Machine-learning estimates, not calculations

At the ML-predicted HSE06 level, Ba on Hf's site next to W on Hf's site in polar orthorhombic HfO2 shows an energy released by the reaction Ba_Hf(0) + W_Hf(+2) → Ba_Hf–W_Hf(+2) of 0.34 eV.